Calculated results with some random noise added

{"formula": "monoclinic HfO2", "case": "Cu in an interstitial position complexed with Zr replacing Hf (Cu_i–Zr_Hf)", "xc": "approximate HSE06", "transition level ε(1+/1-) measured from the VBM [eV]": 4.59}
{"formula": "ZrSiO4", "sg": "I41/amd, tetragonal", "case": "La replacing Zr (LaZr)", "xc": "approximate HSE06", "transition level ε(1+/0) measured from the VBM [eV]": 0.21}
{"formula": "ordered Hf0.5Zr0.5O2", "sg": "Pc, monoclinic", "case": "W replacing Hf complexed with Sr replacing Hf (WHf–SrHf), chemically ordered alloy", "xc": "approximate HSE06", "remark": "some electrons of Sr_Hf–W_Hf(-5) may be the host's own; Sr_Hf–W_Hf(-5) may not be converged", "transition level ε(3-/5-) measured from the VBM [eV]": 4.7}
{"formula": "4H-SiC", "case": "Ga replacing Si complexed with Be replacing Si (GaSi–BeSi)", "xc": "approximate HSE06", "remark": "Be_Si–Ga_Si(+1) may not be converged; at or just beyond a band edge in HSE06", "transition level ε(1+/0) measured from the VBM [eV]": -1.1}
{"formula": "InGaZnO4", "sg": "P2/m, monoclinic", "case": "In vacancy complexed with Li replacing Zn (VIn–LiZn), chemically ordered alloy", "xc": "approximate HSE06", "remark": "Li_Zn–v_In(-4) may not be converged; Li_Zn–v_In can rearrange into a lower defect", "transition level ε(3-/4-) measured from the VBM [eV]": 1.74}